Estimates from a network trained on simulations for possibly hypothetical materials

At the ML-HSEsol level, Mg3TeSe2 (Cc) shows an electronic permittivity of 4.6. According to ML-r2SCAN and HSE06, C12H8Br2O4S2 (C2/c) has an electronic permittivity of 3.2. At the ML-r2SCANh level, Sr4Bi2O9 (P-3c1) shows an electronic permittivity of 3.7. According to ML-r2SCAN and r2SCAN+rVV10, Sr2HgTe5 (Pnma) has an electronic permittivity of 11. According to ML-r2SCAN and r2SCAN+rVV10, ZnSCl2 (C2) has an electronic permittivity of 3.2. According to ML-r2SCAN, Er2Sc3Al5F30 (P21) has an electronic permittivity of 2.1. According to ML-r2SCAN, SrSiBiS3O2 (P21/c) has an electronic permittivity of 5.6. According to ML-r2SCAN+U and HSE06, HfV3O9 (Cc) has an electronic permittivity of 3.9.